Estimates, from a fitted model

For each compound: ML-estimated lattice constant a [Å]; ML-estimated Young's modulus [GPa]; ML-estimated heat conductivity [W/(m K)]; ML-estimated Debye temperature Θ_D [K]
F₆TiV (Fm3̄m): 7.60 95 3.47 422
NaLi2P (Fm-3m): 5.791 71 4.28 534
Fe₀.₇₃Sc₀.₂₇ (Fm3̄m): 5.790 161 20.8 432
I5Pb2Rb (I4/mcm): 8.66 18.0 0.340 103
Ag3NbO4 (P4122): 6.64 45.7 0.93 207
Fe11Se2 (Pm-3): 6.142 143 9.5 341
FeGa2.74Al0.26 (P42/mnm): 6.285 174 3.96 409
In₅IrY (P4/mmm): 4.578 112 45.7 251
BrCr₃O₁₂Sr₅ (P6₃): 9.45 79 1.53 349
AgPS (P4/nmm): 4.900 51 1.04 230
N₁₂NdSn₄ (Im3̄): 8.33 197 9.7 477
Ba₃Ta₂Zn₀.₀₈Cd₀.₉₂O₉ (P3̄m1): 5.856 174 2.11 351
BKNiP₂S₁₁ (P6₁22): 9.11 29.8 1.81 251
Co₂.₁₈Al₀.₈₂O₄ (Fd3̄m): 8.04 218 9.0 586
Ir₅Yb (P6/mmm): 5.409 286 25.4 279
AuIrSe₂ (R3̄m): 3.706 82 5.3 187